Estimated by a model fitted to DFT

{"formula": "sinoite (disilicon dinitride oxide)", "case": "pair made of a substitutional niobium impurity at the silicon site and a substitutional phosphorus impurity at the oxygen site", "xc": "estimated HSE06 hybrid DFT", "binding energy (positive if they attract) (between neutral defects) [eV]": 2.32}
{"formula": "wurtzite ZnO", "sg": "P63mc", "case": "As on O's site next to Ti on Zn's site", "xc": "ML-estimated HSE06 hybrid DFT", "remark": "shallow levels aren't counted", "transition level above valence band (+2/+1) [eV]": 0.44}
{"formula": "monoclinic ZrO2 (zirconia)", "sg": "P2_1/c, No. 14", "case": "diffusion of interstitial silicon, monoclinic, charge state 0", "xc": "ML-r2SCAN meta-GGA", "migration barrier [eV]": 2.09}
{"formula": "θ-alumina", "case": "pair made of a substitutional barium impurity at the aluminum site and a substitutional iodine impurity at the oxygen site", "xc": "estimated HSE06 hybrid DFT", "remark": "shallow levels aren't counted", "transition level above valence band (0/-2) [eV]": 6.5}
{"formula": "monoclinic InGaZnO4 (IGZO)", "sg": "P2/m, No. 10", "case": "pair made of a substitutional iron impurity at the indium site and zinc on the gallium site, ordered alloy phase", "xc": "ML-HSE06 hybrid DFT", "binding energy (positive if they attract) (Fermi level at the conduction band's bottom) [eV]": -0.33}
{"formula": "hexagonal WSe2 (tungsten diselenide)", "sg": "P6_3/mmc, No. 194", "case": "diffusion of interstitial boron, bulk 2H, charge state -1", "xc": "ML-estimated r2SCAN meta-GGA", "migration barrier [eV]": 1.33}
{"formula": "4H-silicon carbide", "sg": "P6_3mc, No. 186", "case": "pair made of a substitutional iodine impurity at the carbon site and a substitutional titanium impurity at the silicon site", "xc": "ML-estimated HSE06 hybrid DFT", "remark": "shallow levels aren't counted", "transition level below conduction band (+2/+1) [eV]": 1.03}
{"formula": "hexagonal lanthanum oxide", "sg": "P-3m1, No. 164", "case": "pair made of a substitutional calcium impurity at the lanthanum site and a substitutional yttrium impurity at the lanthanum site", "xc": "ML-estimated HSE06 hybrid DFT", "remark": "shallow levels aren't counted", "transition level above valence band (+1/0) [eV]": 0.63}
{"formula": "monoclinic Ga2O3 (gallium oxide)", "sg": "C2/m, No. 12", "case": "diffusion of interstitial nitrogen, β-phase, charge state +5", "xc": "surrogate r2SCAN meta-GGA", "migration barrier [eV]": 1.61}
{"formula": "cubic C (carbon)", "sg": "Fd-3m, No. 227", "case": "pair made of a tin substitutional and a zirconium substitutional", "xc": "surrogate HSE06 hybrid DFT", "binding energy (positive if they attract) (Sn_C(0) + Zr_C(+1) → Sn_C–Zr_C(+1)) [eV]": 1.03}
{"formula": "GaN (gallium nitride)", "case": "pair made of an interstitial lithium atom and the nitrogen self-interstitial", "xc": "estimated HSE06 hybrid DFT", "binding energy (positive if they attract) (Li_i(+1) + N_i(+1) → Li_i–N_i(+2)) [eV]": -0.36}
{"formula": "low quartz (silica)", "case": "pair made of a substitutional cadmium impurity at the silicon site and a substitutional gallium impurity at the silicon site", "xc": "surrogate HSE06 hybrid DFT", "remark": "shallow levels aren't counted", "transition level above valence band (-1/-2) [eV]": 2.93}
{"formula": "fluorite calcium fluoride", "case": "pair made of a substitutional lanthanum impurity at the calcium site and a substitutional sulfur impurity at the fluorine site", "xc": "ML-predicted HSE06 hybrid DFT", "binding energy (positive if they attract) (La_Ca(0) + S_F(-1) → La_Ca–S_F(-1)) [eV]": 0.55}
{"formula": "α-tin monoxide", "sg": "P4/nmm, No. 129", "case": "pair made of a substitutional carbon impurity at the oxygen site and a substitutional carbon impurity at the oxygen site", "xc": "estimated HSE06 hybrid DFT", "remark": "shallow levels aren't counted", "transition level above valence band (+1/0) [eV]": 0.5}
{"formula": "GaAs (gallium arsenide)", "case": "diffusion of interstitial carbon, charge state -2", "xc": "ML-estimated r2SCAN meta-GGA", "migration barrier [eV]": 1.05}
{"formula": "AlN (aluminum nitride)", "case": "pair made of a substitutional molybdenum impurity at the aluminum site and the aluminum self-interstitial", "xc": "ML-predicted HSE06 hybrid DFT", "binding energy (positive if they attract) (Mo_Al(0) + Al_i(+2) → Mo_Al–Al_i(+2)) [eV]": 2.31}
{"formula": "monoclinic hafnium oxide", "case": "pair made of an interstitial copper atom and an interstitial fluorine atom", "xc": "ML-predicted HSE06 hybrid DFT", "binding energy (positive if they attract) (Fermi level at the host's own trapped hole's level) [eV]": -0.32}
{"formula": "Mo (molybdenum)", "case": "molybdenum-vacancy-assisted migration of molybdenum-site indium", "xc": "ML-predicted r2SCAN meta-GGA", "migration barrier [eV]": 1.69}
{"formula": "diamond cubic Si", "sg": "Fd-3m", "case": "interstitial H next to interstitial Na", "xc": "ML-HSE06 hybrid DFT", "binding energy (positive if they attract) (Fermi level at the conduction band's bottom) [eV]": 1}
{"formula": "alpha-quartz germanium dioxide", "case": "pair made of a substitutional nitrogen impurity at the oxygen site and an interstitial copper atom", "xc": "estimated HSE06 hybrid DFT", "remark": "shallow levels aren't counted", "transition level above valence band (+3/+2) [eV]": 0.15}
{"formula": "tetragonal rutile tin dioxide", "case": "pair made of tin on the oxygen site and an interstitial lithium atom", "xc": "ML-HSE06 hybrid DFT", "binding energy (positive if they attract) (between neutral defects) [eV]": 0.48}
{"formula": "bixbyite indium oxide", "case": "pair made of a substitutional hafnium impurity at the indium site and a vacancy on the oxygen sublattice", "xc": "estimated HSE06 hybrid DFT", "binding energy (positive if they attract) (between neutral defects) [eV]": -0.56}
{"formula": "InP (indium phosphide)", "case": "phosphorus-vacancy-assisted migration of phosphorus-site carbon, charge state +2", "xc": "estimated r2SCAN meta-GGA", "migration barrier [eV]": 2.22}
{"formula": "AlAs (aluminum arsenide)", "case": "pair made of a substitutional niobium impurity at the aluminum site and a substitutional silicon impurity at the aluminum site", "xc": "ML-predicted HSE06 hybrid DFT", "binding energy (positive if they attract) (Fermi level at the valence band's top) [eV]": -0.64}
{"formula": "rhombohedral lanthanum aluminate", "sg": "R-3c, No. 167", "case": "pair made of a substitutional molybdenum impurity at the aluminum site and a substitutional titanium impurity at the lanthanum site", "xc": "ML-predicted HSE06 hybrid DFT", "binding energy (positive if they attract) (Mo_Al(+3) + Ti_La(+1) → Mo_Al–Ti_La(+4)) [eV]": 0.08}
{"formula": "tetragonal SrTiO3 (strontium titanate)", "sg": "I4/mcm, No. 140", "case": "oxygen-vacancy-assisted migration of oxygen-site nitrogen, tetragonal, charge state +3", "xc": "ML-HSE06 hybrid DFT", "migration barrier [eV]": 1.16}
{"formula": "beta-Si3N4", "sg": "P63/m", "case": "Mn on Si's site next to Sc on Si's site", "xc": "ML-estimated HSE06 hybrid DFT", "binding energy (positive if they attract) (Mn_Si(-2) + Sc_Si(-1) → Mn_Si–Sc_Si(-3)) [eV]": -1.07}
{"formula": "rhombohedral YOF (yttrium oxyfluoride)", "sg": "R-3m, No. 166", "case": "diffusion of interstitial tungsten, rhombohedral, charge state +1", "xc": "surrogate r2SCAN meta-GGA", "migration barrier [eV]": 1.74}
{"formula": "monoclinic HfZrO4 (HZO)", "sg": "Pc, No. 7", "case": "pair made of a substitutional fluorine impurity at the oxygen site and an interstitial carbon atom, ordered alloy phase", "xc": "ML-HSE06 hybrid DFT", "binding energy (positive if they attract) (F_O(+1) + C_i(0) → F_O–C_i(+1)) [eV]": 0.24}
{"formula": "tetragonal InGaAs2", "sg": "P-4m2, No. 115", "case": "diffusion of interstitial nickel, ordered zinc-blende, charge state +2", "xc": "estimated r2SCAN meta-GGA", "migration barrier [eV]": 0.56}
{"formula": "zinc-blende SiGe", "case": "pair made of a substitutional gold impurity at the silicon site and a substitutional indium impurity at the germanium site, ordered alloy phase", "xc": "ML-estimated HSE06 hybrid DFT", "binding energy (positive if they attract) (Au_Si(0) + In_Ge(-1) + h⁺ → Au_Si–In_Ge(0)) [eV]": 0.65}
{"formula": "MgO", "sg": "Fm-3m", "case": "Ga on O's site next to Nb on Mg's site", "xc": "surrogate HSE06 hybrid DFT", "binding energy (positive if they attract) (Ga_O(-1) + Nb_Mg(+1) → Ga_O–Nb_Mg(0)) [eV]": 1.72}